Predictions of a model fitted to DFT for materials that may not exist

Calculations on monoclinic Nb₁₃V₁₃Pd₂ (Pm) with ML-r²SCAN yield a bulk modulus B of 173 GPa.
Calculations on tetragonal Hf₇CoSb₇Te₄Rh₄₄ (P4/mmm) with ML-r²SCAN yield a bulk modulus B of 184 GPa.
Calculations on rhombohedral Ba₂IrCuAg₆ (R3̄m) with ML-r²SCAN yield a bulk modulus B of 60 GPa.
With ML-r²SCAN, we obtain for cubic Al₂Ge₂O₇ (Fd3̄m) a bulk modulus B of 252 GPa.
Calculations on orthorhombic Ba₂Sc₂Al₇Fe (Cmmm) with ML-r²SCAN yield a bulk modulus B of 56 GPa.
Calculations on monoclinic CaAs₄O₇ (P2₁/m) with ML-r²SCAN+rVV10 yield a bulk modulus B of 24 GPa.
With ML-r²SCAN, we obtain for tetragonal W₃Si₅B₂ (P4/mbm) a bulk modulus B of 240 GPa.
Calculations on Mn2P (Pm) with ML-r²SCAN yield a bulk modulus B of 96 GPa.
With ML-r²SCAN+rVV10, we obtain for Al2SnGe3Te2Se5 (Cm) a bulk modulus B of 27 GPa.
Calculations on tetragonal Nb₄Mo₃W (P4/mmm) with ML-r²SCAN yield a bulk modulus B of 232 GPa.
With ML-r²SCAN, we obtain for tetragonal KTlH₂Cl₄ (I422) a bulk modulus B of 16 GPa.
Calculations on orthorhombic Ti₇V₂Si₁₅ (Cmmm) with ML-r²SCAN yield a bulk modulus B of 156 GPa.
Calculations on Y2Ni3Si4 (R3) with ML-r²SCAN yield a bulk modulus B of 139 GPa.
Calculations on Ge23SbO48 (C2) with ML-r²SCAN yield a bulk modulus B of 60 GPa.
With ML-r²SCAN, we obtain for tetragonal Zr₂ZnAl (I4/mmm) a bulk modulus B of 107 GPa.
Calculations on hexagonal Mg₂PdY₃ (P6₃/mmc) with ML-r²SCAN yield a bulk modulus B of 52 GPa.